Estimates from a network trained on simulations (not calculations)

SrIn₂Se₄ in Fddd, No. 70, As incorporated on the Se sublattice (As(Se)), at the defect's most favorable μ limit / ML-r²SCAN+rVV10 with HSE06 band edges (remark: further charges may be stable) / formation energy (E_F = E_g/2): 1.17 eV
(103) Ta₃Ir₄Al surface in P4/mmm, No. 123 / ML-RPBE / RPBE adsorption energy of N: -1.58 eV
Pb₃SI₃Br in P2₁/m, No. 11 / ML-r²SCAN and r²SCAN+rVV10 / low-frequency dielectric constant: 24.1
(101) Y₁₃Sn₂Hg₃Pt₆ surface in C2, No. 5 / ML-DFT (r2SCAN) / surface energy: 1.10 J/m2
Sr6LiY3Mg18Zr4 in P1 / ML-DFT (r2SCAN) / bulk modulus: 33.1 GPa
Mn₂Ag₄Te₉O₂₄ in P1̄, No. 2 / ML-r²SCAN, quasi-harmonic to first order / r2SCAN-calculated average linear thermal expansivity at T = 300 K: 12.6 10⁻⁶/K
Sr3Zn2Cu4 in R-3m / ML-r²SCAN+rVV10 / formation energy per atom: -0.07 eV per atom
AgSeO₄ in C2/c, No. 15 / ML-r²SCAN and HSE06 / low-frequency dielectric constant: 6.6
Na3B10C3N5 in P63/mmc / ML-DFT (r2SCAN) / r2SCAN-calculated ε_inf: 5.23
(112) HfAl₂GaPt₃ surface in P4/mmm, No. 123 / ML-DFT (r2SCAN) / workfunction: 4.48 eV
Mg₂CdIn₂Si₄Se₁₅ in P1̄, No. 2 / ML-r²SCAN+rVV10 / valence-band hole effective mass: 2.46 m_e
Pb(111) contact to single-layer InSe / ML-r²SCAN+rVV10 with HSE06 band edges (remark: this method failed a lab check) / E_c − E_F at the interface: 0.09 eV
(110) Ba₂FeNpO₆ surface in Fm3̄m, No. 225 / ML-r²SCAN+U / surface energy: 1.03 J/m2
ZnAuF3 in P-1 / ML-DFT (r2SCAN) / formation energy per atom: -1.78 eV per atom
BiGdWS6 in P-31c / ML-hybrid DFT (HSE06) / high-frequency dielectric constant: 10.7
Ta₂Zn₆Si₃O₁₇ in C222₁, No. 20 / ML-DFT (r2SCAN) / shear modulus G: 55 GPa
melt-quenched amorphous Al–Si–P–Se (25 at.% Al, 29 at.% Si, 23 at.% P and 23 at.% Se) / ML-r²SCAN+rVV10 (remark: a learned potential made the glass) / density: 3.41 g/cm3
Fe₂₄V₂O₄₁ in P222, No. 16, neutral O vacancy (Vac(O)), O-rich conditions / ML-DFT (r2SCAN) / E_form: 2.78 eV
(011̄2) TiTaC surface in R3m, No. 160 / ML-DFT (r2SCAN) / surface energy: 2.48 J/m2
cubic AgCl(100) deposited on chalcopyrite AgGaTe₂(110) / ML-r²SCAN+rVV10 with HSE06 band edges / E_v(AgCl) - E_v(AgGaTe₂): -1.13 eV
crystalline Tc₃Ta–a-HfO₂ interface, interfacial oxygen 7 nm⁻² / ML-DFT (r2SCAN) (remark: a learned potential made the glass; this method failed a lab check) / eWF: 4.62 eV
tricobalt tetraselenide in Fd3̄m, No. 227 / ML-DFT (r2SCAN) / shear modulus G: 49 GPa
AlAsP (P content 25%)/In₀.₀₆₂₅Al₀.₄₃₇₅Ga₀.₅As heterojunction on GaAs(001) / ML-HSE06 + spin-orbit coupling (remark: this method failed a lab check) / E_v(AlAs₀.₇₅P₀.₂₅) - E_v(In₀.₀₆₂₅Al₀.₄₃₇₅Ga₀.₅As): -0.45 eV
LaScO₃/SrHfO₃ heterojunction on SrHfO₃(001) / an ML model of a dielectric-dependent hybrid + spin-orbit coupling (remark: this method failed a lab check) / E_c(SrHfO₃) - E_c(LaScO₃): -0.25 eV
film of Ta₅Si₃ on ZnS(001) / ML-DFT (r2SCAN) / interface energy per unit area: 1.29 J/m2
L12 Zr₃Al, paired Al-on-Zr and Zr-on-Al antisites, charge: 0 / ML-DFT (r2SCAN) / energy required to interchange two atoms on nearby lattice sites: 1.23 eV
C₁₄H₁₀BrN₃Pt in P1̄, No. 2 / ML-r²SCAN+rVV10 / valence-band hole effective mass: 6.9 m_e
BaNi₂Ge₂ in C2/m, No. 12 / ML-DFT (r2SCAN) / bare plasma frequency ω_pl: 3.55 eV
GeYCuSe2S in Cmcm, (010) surface, from the bulk band edges / ML-hybrid DFT (HSE06) / VBM depth below vacuum: 5.29 eV
Tl2ZrO3 in P-1 / ML-HSEsol / formation energy per atom: -2.06 eV per atom
trigonal MgI₂(0001) deposited on orthorhombic La₂TiO₅(001) / ML-r²SCAN+rVV10 with HSE06 band edges / E_v(MgI₂) - E_v(La₂TiO₅): -0.75 eV
strontium pyrotantalate in Imma, No. 74 / ML-r²SCAN, quasi-harmonic to first order / r2SCAN-calculated average linear thermal expansivity at T = 300 K: 7.7 10⁻⁶/K